Surrogate-model predictions

ML-estimated r²SCAN+rVV10 predicts that Pnma SrIn2O4(100) on Fm-3m K2PtCl6(111) has a work of separation of 0.76 J/m².

ML-estimated r²SCAN+rVV10 gives the orthorhombic GeSe(100)/cubic K2PtCl6(111) interface a work of separation of 0.27 J/m².

ML-estimated r²SCAN+rVV10 predicts that the wurtzite-derived Zn2PN3(100)/monoclinic ZrSe3(001) interface has a work of separation of 0.45 J/m².

ML-estimated r²SCAN+rVV10 gives Pm-3m BaMoO3(110) on Fm-3m VH2(110) a work of separation of 2.39 J/m².

ML-estimated r²SCAN+rVV10 predicts that the CsCl-type TmTl(110)/cubic Si(100) interface (remark: this method failed a lab check: work of separation) has a work of separation of 2.13 J/m².

ML-estimated r²SCAN+rVV10 gives P213 FeSi(100) on Fm-3m MgO(100) a work of separation of 1.71 J/m².

ML-estimated r²SCAN+rVV10 predicts that the fcc Pt(111)/hexagonal MoTe2(0001) interface (remark: this method failed a lab check: work of separation) has a work of separation of 1.25 J/m².

ML-estimated r²SCAN+rVV10 predicts that I4/mcm Ta5Si3(101) on P63/mmc K3As(10-10) (remark: this method failed a lab check: work of separation) has a work of separation of 1.27 J/m².

ML-estimated r²SCAN+rVV10 predicts that the cubic SrPd2(100)/cubic RuS2(100) interface (remark: this method failed a lab check: work of separation) has a work of separation of 1.89 J/m².

ML-estimated r²SCAN+rVV10 predicts that the cubic RuAl(110)/rhombohedral PdCoO2(0001) interface has a work of separation of 5.26 J/m².

ML-estimated r²SCAN+rVV10 gives the fcc Pb(100)/C15 HfMo2(100) interface a work of separation of 2.82 J/m².

ML-estimated r²SCAN+rVV10 predicts that the cubic Ir(111)/cubic V3Sb(111) interface has a work of separation of 5.39 J/m².

ML-estimated r²SCAN+rVV10 predicts that the cubic BaSe(100)/tetragonal ZnF2(100) interface has a work of separation of 0.75 J/m².

ML-estimated r²SCAN+rVV10 gives the TaN(10-10) [P-6m2]/rock-salt PaAs(100) interface a work of separation of 2.02 J/m².

ML-estimated r²SCAN+rVV10 predicts that the B27-TiB(101)/cubic VN(100) interface has a work of separation of 3.82 J/m².

ML-estimated r²SCAN+rVV10 gives the hexagonal TaB2(0001)/CsCl-type ThTe(110) interface a work of separation of 3.01 J/m².

ML-estimated r²SCAN+rVV10 gives Pm-3n Nb3Te(111) on P3121 IrGe4(0001) a work of separation of 3.7 J/m².

ML-estimated r²SCAN+rVV10 gives the tetragonal WB(112)/fcc Ag(110) interface a work of separation of 2.3 J/m².

ML-estimated r²SCAN+rVV10 predicts that the hexagonal Zr(0001)/rock-salt SrPo(100) interface (remark: this method failed a lab check: work of separation) has a work of separation of 1.27 J/m².

ML-estimated r²SCAN+rVV10 gives a film of CuPd(110) on Si-ended Mo5Si3(110) (remark: this method has passed no lab check, and failed one on pairs that react) a work of separation of 3.58 J/m².

ML-estimated r²SCAN+rVV10 predicts that the orthorhombic BiVO4(010)/rhombohedral GaF3(01-12) interface has a work of separation of 1.06 J/m².

ML-estimated r²SCAN+rVV10 predicts that the CaCu5-type YCo5(0001)/rhombohedral SnSb2Te4(0001) interface (remark: this method failed a lab check: work of separation) has a work of separation of 1.58 J/m².

ML-estimated r²SCAN+rVV10 predicts that the cubic SnF3(110)/rhombohedral RbNdSe2(10-14) interface has a work of separation of 0.57 J/m².

ML-estimated r²SCAN+rVV10 gives the hexagonal NbSe2(0001)/cubic Mg2Ge(111) interface (remark: this method failed a lab check: work of separation) a work of separation of 0.99 J/m².